Please note that all values here are machine-learned estimates of the indicated method's results, not actual calculations or measurements. Some random noise has been added.

With the ML-estimated r2SCAN functional, the best-site segregation energy for N at a site normally held by Si placed at the Ti2N-on-Si(001) interface (remark: an idealized interface) works out to about -3.1 eV.
The segregation energy that ML-estimated r2SCAN assigns to substitutional N on the Si site at the plane of contact between CuS2 and Si(110) (remark: an idealized interface) is about -1.24 eV.
Note on P substituting for Ge at the ZrSi (FeB type)/Ge(110) interface (remark: an idealized interface): dopant segregation energy (positive if the dopant prefers the semiconductor interior to every interface site) with ML-estimated r2SCAN is about -1.2 eV.
Next is the Se_Si substitutional defect at an interface site in the Ca (fcc)/SiGe(110) stack (remark: an idealized interface), where ML-estimated r2SCAN puts the best-site segregation energy (interface minus semiconductor interior) at -2.6 eV.
For reference, the ML-estimated r2SCAN dopant segregation energy for the Cu_i defect at the interface of Si(111) with an overlayer of PdSn (relaxed from COD 9008938) (remark: an idealized interface) is -1.5 eV.
The ML-estimated r2SCAN interface segregation energy (referenced to the dopant inside the semiconductor, negative if the best interface site attracts it) for an interface between Sn and SiGe(110) containing interstitial Pd (remark: an idealized interface) is about -1.4 eV.
Method: ML-estimated r2SCAN; property: solute segregation energy (energy with the dopant at its preferred interface site less that with it in the semiconductor); structure: one N atom in an interstitial position at the plane of contact between ZrGe and Si(001) (remark: an idealized interface); value: about -2.1 eV.
